1. strontium ytterbium gallium antimonide Sr3YbGaSb3 (space group P3m1, no. 156): ML-HSE predicted energy gap 0.07 eV
2. Nd2Si3GeO11 (space group Ibam, no. 72): ML-HSE (remark: 4f levels left out) predicted energy gap 6.34 eV
3. magnesium nickel bromide Mg2NiBr6 (space group C2/m, no. 12): ML-HSE predicted energy gap 3.65 eV
4. yttrium molybdenum oxide Y2Mo2O7 (space group Fm-3, no. 202): ML-HSE predicted energy gap 1.15 eV